Q: What does ML-r2SCAN with HSE06's shift give for amorphous As24In18S24Te34 (remark: a learned potential made the glass; this method failed a lab check)?
A: The estimated Tauc band gap is 0.97 eV.

Task: estimate the ML-r2SCAN with HSE06's shift result for amorphous 51.7Ta2O5-33.3ZnO-15Nb2O5 (mol%) (remark: a learned potential made the glass; this method failed a lab check).
Answer: estimated Tauc band gap 4.47 eV

Task: estimate the ML-r2SCAN with HSE06's shift result for amorphous 31.9La2O3-55.1SiO2-13Al2O3 (mol%) (remark: a learned potential made the glass; this method failed a lab check).
Answer: estimated Tauc band gap 6.24 eV

Q: What does ML-r2SCAN with HSE06's shift give for amorphous 71HfO2-16.8La2O3-12.3Nb2O5 (mol%) (remark: a learned potential made the glass; this method failed a lab check)?
A: The estimated Tauc band gap is 4.59 eV.